Approximate values from a learned model for known or invented materials (not first-principles results)

crystal, symmetry, method, specific surface energy [J m-2]
Ta2Ti14Sn4S32O9(001) surface, I-4, ML-DFT (r2SCAN), 0.4